Approximate values from a learned model for materials that may not exist (not simulated directly).

ML-r²SCAN+rVV10 run on K3NbS4 (0 0 1) surface in Pnma, from the bulk band edges finished: ionization potential = 4.78 eV
ML-r²SCAN run on BiMg2O4 in Pmna, (010) surface, from the bulk band edges finished: ionization potential = 5.22 eV
ML-HSE06 run on CuBe2BS4 in Pnma, (100) surface, from the bulk band edges finished: ionization potential = 6.34 eV
ML-HSE06 run on BaBiCuSe3 (0 0 1) surface in P21/m, from the bulk band edges finished: ionization potential = 5.05 eV
ML-HSE06 run on RbLuTe2 (10-14) surface in R-3m, from the bulk band edges finished: ionization potential = 4.60 eV
ML-r²SCAN run on BeAl2Ta2O9 in Cc, (010) surface, from the bulk band edges finished: ionization potential = 8.01 eV
ML-HSE06 run on KMgHF2 (1 1 0) surface in Pmn21, from the bulk band edges finished: ionization potential = 6.23 eV
ML-HSE06 run on Lu2Te4O11 (2 0 -1) surface in C2/c, from the bulk band edges finished: ionization potential = 6.77 eV
ML-r²SCAN run on Rb4CeAc3S8 in R-3m, (01-15) surface, from the bulk band edges finished: ionization potential = 3.18 eV
ML-r²SCAN run on Mg(AsO3)2 (1 0 0) surface in Pa-3, from the bulk band edges finished: ionization potential = 9.41 eV
ML-HSE06 run on SrPuSiAg4HgSe8 (1 0 -3) surface in P1, from the bulk band edges finished: ionization potential = 5.56 eV
ML-HSE06 run on Na2TiBr4 in Pbam, (110) surface, from the bulk band edges finished: ionization potential = 4.82 eV